These calculated values have been blurred a little, so none is exact

formula, case, functional, transition level above valence band (+1/-2) [eV]
monoclinic ZrO2, complex of nitrogen in place of one oxygen atom and substitutional yttrium on the zirconium sublattice, approximate HSE06, 1.99